Please note that all values here are machine-learned estimates of the indicated method's results, not actual calculations or measurements. Some random noise has been added.

The ML-predicted r²SCAN+rVV10 data give the relaxed separation work (lower of the values for leaving the impurity on the film or on the substrate) for the interface between magnesium(0001) and molybdenum diboride (10-14) containing 2.6 atoms of hydrogen per square nanometre (remark: this method has passed no lab check, and failed one on pairs that react) as 2.4 J/m^2.
For the relaxed film-substrate work of separation for the ruthenium aluminide (110)/dimolybdenum carbide (111) junction incorporating an amount of oxygen equivalent to 3/4 ML (remark: not checked against measurements), the ML-predicted r2SCAN meta-GGA value is 1.62 J/m^2.
For the interfacial dopant segregation energy for manganese at an interstitial site located at the silicon(110)/trivanadium silicide boundary (remark: an idealized interface), the ML-predicted r2SCAN meta-GGA value is -2.4 eV.
With ML-predicted HSE06 hybrid DFT, the pair binding energy for neutral pair from neutral constituents (energy cost of separating the pair) for Br on Si's site next to Sc on Si's site in zinc-blende SiGe (F-43m, an ordered alloy) is 1.32 eV.
Checked the ML-predicted r²SCAN+rVV10 relaxed separation work (lower of the values for leaving the impurity on the film or on the substrate) for Cu3Au(111)/tetragonal zirconia-structured zirconia(101) with sulfur impurities at 7.3e14 cm⁻² between film and substrate (remark: this method failed a lab check: a work of adhesion's change between two substrates) and got about 0.4 J/m^2.
For a system consisting of the Cl_C-Mo_i associate in diamond (carbon), the ML-predicted HSE06 hybrid DFT binding energy of the complex (positive means attraction) for neutral pair from neutral constituents is 2.5 eV.
System: the dopant-decorated vacancy C3TeV in diamond cubic silicon; functional: ML-predicted HSE06 hybrid DFT; overall cluster binding energy (all species neutral, positive when more stable than the fully separated parts): 4.8 eV.
Note that the ML-predicted r²SCAN+rVV10 interfacial work of separation for a film of iridium(001) on ruthenium dioxide (110) with a sheet density of 7.7e14 carbon atoms per cm² at the interface (remark: this method has passed no lab check, and failed one on pairs that react) is about 2.2 J/m^2.
At the ML-predicted HSE06 hybrid DFT level, the binding energy (positive if they attract) (between neutral defects) for substitutional Cd on the W site paired with a native S interstitial in 2H-tungsten(IV) sulfide is 1.3 eV.
For a nearest-neighbor F_O–F_O pair in B1 MgO, we find the ML-predicted HSE06 hybrid DFT E_bind for neutral pair from neutral constituents (positive = bound) to be 0.4 eV.
The ML-predicted HSE06 hybrid DFT pair binding strength (energy by which the neutral pair lies below its separate neutral constituents) for ML molybdenum diselenide with a single silicon atom replacing Mo sitting right next to yttrium occupying one Mo site is about 0.60 eV.
When the cobalt (hcp)/germanium(110) interface with magnesium on a host lattice site (remark: an idealized interface) is treated with ML-predicted r2SCAN meta-GGA, the bulk-to-interface transfer energy (dopant energy at the best interface site minus that in the semiconductor) is about -2.3 eV.
[ML-predicted HSE06 hybrid DFT] The binding energy (positive if they attract) (between neutral defects) for $\mathrm{In_{Ge}}$-$\mathrm{P_{Si}}$ in zinc-blende Si$_{0.5}$Ge$_{0.5}$ (alloy in an ordered configuration) is 1.9 eV.
The entry for an interface holding a sheet density of 1.1e15 zirconium atoms per cm² between sodium(110) and baddeleyite-structured zirconia(111) (remark: this method failed a lab check: a work of adhesion's change between two substrates) records the ML-predicted r²SCAN+rVV10 relaxed separation work as 1.0 J/m^2.
ML-predicted HSE06 hybrid DFT puts the Eb (neutral pair from neutral constituents, positive if bound) for a rhenium–niobium defect pair (Re_Ge–Nb_i) in zinc-blende Si0.5Ge0.5 (ordered arrangement of the alloy atoms) at about 2.0 eV.
